{"formula": "InIrS3", "sg": "#62", "case": "In diffusion via vacancies, ion charge: 3, path: the easiest", "xc": "ML-HSE06 on a learned potential's paths", "migration energy barrier [eV]": 1.41}
{"formula": "Ba2Se5Zn3", "sg": "#8", "case": "Ba diffusion via vacancies, ion charge: 1, path: the easiest", "xc": "ML-HSE06 on a learned potential's paths", "migration energy barrier [eV]": 1.06}
{"formula": "Ca2N", "sg": "#166", "case": "Ca diffusion via vacancies, path: the easiest", "xc": "ML-r²SCAN+rVV10 on a learned potential's paths", "migration energy barrier [eV]": 0.85}
{"formula": "antiperovskite GeOSr3", "sg": "#62", "case": "Sr diffusion via vacancies, ion charge: 2, path: the easiest", "xc": "ML-r²SCAN+rVV10 on a learned potential's paths", "migration energy barrier [eV]": 0.54}
{"formula": "Ho6O12W", "sg": "#148", "case": "Ho diffusion via vacancies, ion charge: 3, path: the easiest", "xc": "ML-HSE06 on a learned potential's paths", "migration energy barrier [eV]": 2.63}
{"formula": "Fe2Mg2Y5", "sg": "#64", "case": "Y diffusion via vacancies, path: the easiest", "xc": "ML-r²SCAN on a learned potential's paths", "migration energy barrier [eV]": 0.55}
{"formula": "AgGaTe2", "sg": "#33", "case": "Ag_i migration, ion charge: 2, path: the easiest", "xc": "ML-r²SCAN on a learned potential's paths", "migration energy barrier [eV]": 0.15}
{"formula": "CN3S4Sc8", "sg": "#166", "case": "N diffusion via vacancies, path: the easiest", "xc": "ML-r²SCAN on a learned potential's paths", "migration energy barrier [eV]": 3.56}